Neural-network predictions for real and hypothetical materials (not calculations).

ML-r²SCAN with HSE06 band edges gives the YRh₅/6H-SiC(0001̄) metal-semiconductor junction (remark: this method failed a lab check) an electron barrier of 0.92 eV.
ML-r²SCAN with HSE06 band edges gives the Mo₃P/AlP(001) metal-semiconductor junction (remark: this method failed a lab check) an electron barrier of 0.70 eV.
ML-r²SCAN with HSE06 band edges predicts that the V₂H/CdSe(101̄0) metal-semiconductor junction (remark: this method failed a lab check) has an electron barrier of -0.19 eV.
ML-r²SCAN with HSE06 band edges gives the V₃Sn/CdZnTe₂(110) metal-semiconductor junction (remark: this method failed a lab check) an electron barrier of 0.59 eV.